These calculated values have been blurred a little, so none is exact

{"formula": "monoclinic HfO2", "case": "nearest-neighbour pair of a single H interstitial and Zr substituting for Hf", "xc": "approximate HSE06", "binding energy at E_F = the conduction band's bottom [eV]": -0.13}
{"formula": "β-Si3N4", "case": "Mg occupying one Si site directly beside substitutional Mg on the Si site", "xc": "approximate HSE06", "remark": "the host may rearrange around Mg_Si–Mg_Si(+1); a lower state of Mg_Si–Mg_Si(+1) may be missing", "binding energy of the +1 complex [eV]": 1.72}
{"formula": "2H-WS2", "sg": "P63/mmc", "case": "one N atom in place of a host S atom and one Mo atom in place of a host W atom on neighbouring sites", "xc": "approximate HSE06", "binding energy for E_F pinned at mid-gap [eV]": -0.2}
{"formula": "wurtzite ZnO", "sg": "P63mc", "case": "Ag on Zn's site next to S on O's site", "xc": "approximate HSE06", "remark": "the host may rearrange around S_O(+2)", "energy released by the reaction Ag_Zn(+1) + S_O(+2) → Ag_Zn–S_O(+3) [eV]": 2.46}
{"formula": "cubic In2O3", "case": "Si at a site normally held by In as a nearest neighbour of substitutional Si on the In site", "xc": "approximate HSE06", "binding energy (positive if they attract) (Si_In(+1) + Si_In(+1) + h⁺ → Si_In–Si_In(+3)) [eV]": 0.38}
{"formula": "HfZrO4", "sg": "Pc", "case": "one La atom in place of a host Zr atom next to Sr at a site normally held by Hf, an ordered alloy", "xc": "approximate HSE06", "remark": "the host may rearrange around La_Zr–Sr_Hf(+2); the host may rearrange around La_Zr(+2); the host may rearrange around Sr_Hf(+2)", "binding energy (positive if they attract) (Fermi level at the host's own trapped hole's level) [eV]": -0.35}
{"formula": "diamond cubic Si", "case": "In substituting for Si next to a Cr interstitial", "xc": "approximate HSE06", "stabilization energy of the pair in In_Si(0) + Cr_i(+1) → In_Si–Cr_i(+1) [eV]": 0.8}
{"formula": "4H-SiC", "sg": "P63mc", "case": "P on C's site next to a vacancy of C", "xc": "approximate HSE06", "association energy for P_C(+1) + v_C(-2) → P_C–v_C(-1) [eV]": 1.82}
{"formula": "zinc-blende GaAs", "sg": "F-43m", "case": "first-neighbour pair formed by one Si atom in place of a host Ga atom and a vacancy on the Ga sublattice", "xc": "approximate HSE06", "remark": "v_Ga can rearrange into a lower defect", "neutral complex dissociation energy [eV]": 0.98}
{"formula": "monoclinic ZrO2", "sg": "P21/c", "case": "first-neighbour pair formed by substitutional Ge on the Zr site and substitutional Si on the Zr site", "xc": "approximate HSE06", "pair binding energy at total charge -2 [eV]": 0.52}
{"formula": "α-quartz SiO2", "case": "complex of a Mg atom occupying a Si site and an extra, interstitial K atom", "xc": "approximate HSE06", "remark": "the host may rearrange around Mg_Si(0)", "binding energy of the neutral pair [eV]": 6.96}
{"formula": "wurtzite GaN", "case": "Ca on Ga's site next to Li on Ga's site", "xc": "approximate HSE06", "remark": "the host may rearrange around Ca_Ga–Li_Ga(0)", "binding energy of the 0 complex [eV]": 2.02}
{"formula": "α-Al2O3", "case": "Si on Al's site next to Si on Al's site", "xc": "approximate HSE06", "binding energy (positive if they attract) (Si_Al(+1) + Si_Al(+1) → Si_Al–Si_Al(+2)) [eV]": -0.13}
{"formula": "cubic ZnS", "case": "Ag_Zn-Al_Zn pair", "xc": "approximate HSE06", "binding energy for all-neutral constituents [eV]": 2.98}
{"formula": "rutile GeO2", "case": "Si in place of one Ge atom beside Al on the Ge site", "xc": "approximate HSE06", "pair binding energy at total charge 0 [eV]": -0.08}
{"formula": "diamond-cubic Ge", "sg": "Fd-3m", "case": "substitutional bismuth on the germanium sublattice paired with interstitial oxygen", "xc": "approximate HSE06", "remark": "the host may rearrange around Bi_Ge–O_i(-1)", "binding energy (positive if they attract) (Bi_Ge(+1) + O_i(0) + 2 e⁻ → Bi_Ge–O_i(-1)) [eV]": 0.09}
{"formula": "InGaZnO4", "sg": "P2/m", "case": "Ga on Zn's site next to W on In's site, an ordered alloy", "xc": "approximate HSE06", "remark": "Ga_Zn–W_In(+4) may not be converged; W_In(+3) may not be converged", "binding energy (Fermi level at mid-gap) [eV]": -0.72}
{"formula": "cubic Sc2O3", "sg": "Ia-3", "case": "1NN complex of a single F atom replacing O with substitutional Si on the Sc site", "xc": "approximate HSE06", "complex binding energy with E_F at the host's own trapped hole's level [eV]": 0.41}
{"formula": "rhombohedral LaAlO3", "case": "complex of an empty O lattice site and N at a site normally held by O at nearest-neighbour separation", "xc": "approximate HSE06", "remark": "N_O–v_O(+6) may not be converged", "binding energy evaluated at the valence band's top [eV]": -0.6}
{"formula": "zinc-blende ZnTe", "case": "N substituting for Te paired with a Zn vacancy", "xc": "approximate HSE06", "remark": "N_Te–v_Zn(+1) can rearrange into a lower defect; the host may rearrange around N_Te–v_Zn(+1); N_Te–v_Zn can rearrange into a lower defect", "binding energy (positive if they attract) (N_Te(-1) + v_Zn(0) + 2 h⁺ → N_Te–v_Zn(+1)) [eV]": 0.46}
{"formula": "anatase TiO2", "case": "Nb on Ti's site next to a vacancy of Ti", "xc": "approximate HSE06", "remark": "the host may rearrange around Nb_Ti–v_Ti(0); the host may rearrange around v_Ti(0)", "charge-neutral pair binding energy [eV]": 1.64}